About these data: all values are estimated by a machine-learned model of the named method and are neither calculated nor measured. Some random noise has been added.

Result for substitutional Sc on the B site paired with H in an interstitial position (Sc_B–H_i) in hexagonal boron nitride, ML-DFT-HSE06 level, binding energy (positive if they attract) (between neutral defects): about 1.9 eV.
The ML-DFT-HSE06 functional places the binding energy (positive if they attract) (between neutral defects) for Sr on Sc's site next to interstitial Zn in cubic Sc2O3 (Ia-3) at 5.59 eV.
The entry for C on O's site next to P on O's site in MgO (Fm-3m) records the ML-DFT-HSE06 pair binding energy (neutral pair from neutral constituents, positive means attraction) as 1.4 eV.
The ML-DFT-HSE06 value of the binding energy E$_{b}$ (neutral defects, energy released on pairing) for the Li$_{Sr}$-N$_{i}$ complex in tetragonal O$_{3}$SrTi is 0.59 eV.
For a defect pair in 1L-MoS2 with one La atom in place of a host Mo atom next to one Ge atom in place of a host Mo atom, the complex binding energy (sum of the two neutral formation energies minus that of the neutral pair) expected from ML-DFT-HSE06 is 0.8 eV.
With the ML-DFT-HSE06 functional, the Eb (neutral defects, positive = bound) for Bi_O-Cl_i in anatase TiO2 works out to 3.32 eV.
With exchange and correlation described by ML-DFT-HSE06, the pairing energy (positive means attraction) for neutral pair from neutral constituents for a complex of a ruthenium interstitial and an arsenic-site vacancy (Ru_i–V_As) in CuAu-I ordered In0.5Ga0.5As (P-4m2, alloy with ordered site occupancy) is about 2.11 eV.
